Predictions of a model fitted to DFT for possibly hypothetical materials (not simulated directly):

Calculations on Cu₃Zn₂Al in P-3m1 with ML-r2SCAN meta-GGA yield a second-order elastic constant C33 of 270 GPa. With ML-r2SCAN+U, we obtain for MgFeAlTe₄ in P4₁22 a mean phonon frequency of 145 1/cm. With ML-r2SCAN meta-GGA, we obtain for Cr₄Ni₂Pd₃Au₉ in Fmmm a L* (CIELAB colour) of 81. Calculations on CaZr(PaO4)2 in C2/m with ML-r2SCAN meta-GGA yield a second-order elastic constant C11 of 285 GPa. With ML-r2SCAN meta-GGA, we obtain for ZnIr6Ge4 in R3m a largest principal plasma frequency of 4.4 eV. Calculations on CaLaMg₄Ba₂ in Amm2 with ML-r2SCAN meta-GGA yield a Poisson coefficient of 0.26. With ML-r2SCAN meta-GGA, we obtain for SmVC2 in Cm an absorptive part of the interband relative permittivity at 0.75 eV of 31. Calculations on Al₃Ir₄ in R-3 with ML-r2SCAN meta-GGA yield an absorptive part of the interband relative permittivity at 2 eV of 22. Calculations on Fe₂NiGeP₄O₁₄ in P-1 with ML-r2SCAN+U yield an amorphous limit of the lattice thermal conductivity of 1.5 W/(m K). Calculations on Sc₂IrSi₃ in Fmmm with ML-r2SCAN meta-GGA yield a wavelength of the reflectance dip of 518 nm. Calculations on Ag₆RhF₁₂ in P-1 with ML-r2SCAN+U yield a θ_D (from mean phonon frequency) of 384 K. Calculations on NbInRu₂Pt₄ in Fm-3m with ML-r2SCAN meta-GGA yield a shear sound velocity of 2.5 km/s. Calculations on Ta₂InSiGe₂Pd₃ in C2 with ML-r2SCAN meta-GGA yield a bare intraband plasma frequency ħω_p of 2.8 eV. Calculations on Ho₂₆SiS₃₂ in Amm2 with ML-r2SCAN meta-GGA yield an interconnect figure of merit ρλ of 33 ×10⁻¹⁶ Ω m². Calculations on Rb5LiSb2 in P63/mmc with ML-r2SCAN+rVV10 shifted to the HSE06 gap yield a long-wavelength birefringence of 0.13. With ML-r2SCAN+rVV10, we obtain for In6SnSi2Te3 in C2/m a second-order elastic constant C11 of 74 GPa. Calculations on TaW2N5 in I4mm with ML-r2SCAN meta-GGA yield a volume of 12 Å^3/atom. With ML-r2SCAN+rVV10, we obtain for C₈H₂₀AgBiCl₅N in P-1 an estimated min. direct gap (incl. SOC) of 3.0 eV. With ML-r2SCAN+rVV10 with HSE06 band edges, we obtain for chlorine incorporated on the sulfur sublattice in BaNi₂S₄ in P2₁/m (in the growth that favours it most) (remark: further charges may be stable) an energy of formation for net charge +1 with the electron chemical potential at the VBM of 0.5 eV. With ML-HSE06 hybrid DFT, we obtain for chalcopyrite ZnSiSb₂ an electronic polarizability of 20 Å³ per formula unit. Calculations on the La₂GdO₄(11-20) surface in P-3m1 with ML-r2SCAN meta-GGA yield a half the trace of the surface stress tensor (tensile positive) of 0.8 N/m. With ML-r2SCAN meta-GGA, we obtain for CsMg₃ZnP₃ in Pmm2 a valence-band separation E_v1 − E_v2 of 0.01 eV. Calculations on C₃₂H₂₄P₂O₈Rh₂ in C2/m with ML-r2SCAN+rVV10 shifted to the HSE06 gap yield a threshold energy for direct absorption of 10 per micrometer of 3.7 eV. Calculations on CuInS₂(110) covered by Rh(110) with ML-r2SCAN+rVV10 yield an interface dipole of -0.3 eV.